Machine-learning estimates for known or invented materials (not calculations):

Sr2PdIrAl2 in Ibam, orthorhombic by ML-r2SCAN+rVV10 -> wavelength (dip in reflectance) 433 nm
Ba4Hf6Mn3Ag3Rh6 in P4/mmm, tetragonal by ML-r2SCAN -> permittivity at 633 nm (ε1) 1.3
Mg3WP4 in Pca21, orthorhombic by an ML model of an independent-particle absorption spectrum (r2SCAN, shifted to HSE06's gap) -> refractive index at 589 nm 3.62
Sr2AcPaAs4 in P2/m, monoclinic by ML-r2SCAN shifted to the HSE06 gap + SOC -> refractive index at 589 nm 3.32